Estimates, from a fitted model

Table. ML-estimated band gap [electron volts].
Eu3Tl4SiGe2Se11, 1.7
Li2AgAlCl6, 5.1
NbHgSe3, 0.9
Zn0.31Cd0.69Se, 1.9
Sm3AsS5H2 (Cc, no. 9), 2.1
K2SrPm2N4O15, 4.3
RbLi5(PSe4)2, 2.5
Ru0.99Gd0.01O2, 0.58
KSn2P3, 1.4
Eu1.83Ta14.8Ru0.2O32, 0.34
Cu2Zn0.4Cd0.6SnS4 (I-4, no. 82), 1.4
Ba5In4S7O4, 2.8
Yb2O2Ir0.5Pt0.5N2, 1.0
Sr3In2Te2S4, 2.2
Tl0.6Rb0.4SbP2S6, 2.4
P0.12As1.88S5, 2.4